Estimated by a model fitted to DFT

film of BaNbO3 (110) (Pm-3m) on Al (111) (Fm-3m)
functional: estimated r2SCAN+rVV10
work of separation: 1.21 J/m²

Pm-3m RuAl(111) on Pm-3m VTc(110)
functional: estimated r2SCAN+rVV10
work of separation: 4.99 J/m²

film of Pt2Ge (10-10) (P-62m) on InOF (011) (Fddd)
functional: estimated r2SCAN+rVV10
remark: this method failed a lab check: work of separation
work of separation: 1.15 J/m²

film of HfSi (110) (Pnma) on Cu (111) (Fm-3m)
functional: estimated r2SCAN+rVV10
work of separation: 2.76 J/m²

film of LaNbO4 (22-1) (C2/c) on BaS3 (101) (P-421m)
functional: estimated r2SCAN+rVV10
work of separation: 0.97 J/m²

film of Ag2O (110) (Pn-3m) on YNiBi (110) (F-43m)
functional: estimated r2SCAN+rVV10
work of separation: 3.65 J/m²

film of PtTe2 (0001) (P-3m1) on CoO (100) (Fm-3m)
functional: estimated r2SCAN+rVV10
remark: this method failed a lab check: work of separation
work of separation: 0.69 J/m²

film of Co2MnSi (111) (Fm-3m) on PdCoO2 (01-12) (R-3m)
functional: estimated r2SCAN+rVV10
work of separation: 2.98 J/m²